Estimated by a model fitted to DFT

When the (Ge(Zn)–P(Ga)) defect complex in monoclinic indium gallium zinc oxide (InGaZnO₄) [P2/m] (long-range-ordered alloy) is calculated with ML-estimated HSE06 hybrid DFT (remark: shallow levels aren't counted), the (4+/2+) transition level above the valence band is 2.24 eV.